rhombohedral K3Y3ThTe8 (space group R-3m) by ML-r2SCAN+rVV10 (remark: without LO-TO splitting) -> maximum zone-center phonon frequency (no LO-TO splitting) 179 cm⁻¹
triclinic AlSbSeS3 (space group P1) by ML-r2SCAN+rVV10 (remark: without LO-TO splitting) -> maximum zone-center phonon frequency (no LO-TO splitting) 456 cm⁻¹
tetragonal Ca2Ru2O7 (space group P-4c2) by ML-DFT (r2SCAN) (remark: without LO-TO splitting) -> maximum zone-center phonon frequency (no LO-TO splitting) 770 cm⁻¹
NdH3C4O2 (space group P21) by ML-DFT (r2SCAN) (remark: without LO-TO splitting) -> maximum zone-center phonon frequency (no LO-TO splitting) 3302 cm⁻¹